Estimates, from a fitted model

The room-temperature ML-estimated melting point in SbAu is 647 K.
The room-temperature ML-estimated melting point in H₅Sb is 308 K.
The room-temperature ML-estimated melting point in FeAg2SnSe4 is 938 K.